Calculated results with some random noise added

Crystal & Symmetry & Case & Functional & Remark & Result \\
\hline
orthorhombic hafnium(IV) oxide & Pca2$_{1}$ & F$_{O}$–Zr$_{Hf}$ complex & approximate HSE06 & some electrons of F_O–Zr_Hf(-3) may be the host's own & complex binding energy (positive = bound) for (F$_{O}$-Zr$_{Hf}$)$^{-3}$ from F$_{O}^{-1}$ + Zr$_{Hf}^{-1}$ + e⁻ 1.16 eV \\
monoclinic zirconium(IV) oxide & P2$_{1}$/c & Si$_{Zr}$–V$_{O}$ complex & approximate HSE06 & some electrons of Si_Zr(-2) may be the host's own & complex binding energy (positive = bound) for (Si$_{Zr}$-V$_{O}$)$^{-2}$ from Si$_{Zr}^{-2}$ + V$_{O}^{0}$ 0.36 eV \\